NaGaSi [#129], (001)-oriented surface
functional: ML-RPBE
DFT-RPBE adsorption energy E_ads of O: -0.21 eV

amorphous As–Sb–Se (4 at.% As, 4 at.% Sb and 92 at.% Se)
functional: an ML model of a learned potential
volumetric mass density: 4.20 g/cm3

Zr₄CN₃ [#166], (011̄8)-oriented surface
functional: ML-r2SCAN+rVV10
work function Φ: 2.48 eV

amorphous Zr-La-O-N (cation ratio Zr:La = 88:12, N/(N+O) = 0.05)
functional: ML-r2SCAN+rVV10
remark: a learned potential made the glass
formation energy E_f: -3.57 eV/atom